Learned estimates of DFT results for real and hypothetical materials:

Task: estimate the ML-DD-RSH-CAM result for a F vacancy in orthorhombic Ca9SbAs2F9 (Cmc2_1, No. 36) (remark: further charges may be stable).
Answer: transition level above valence band (0/-1) 2.5 eV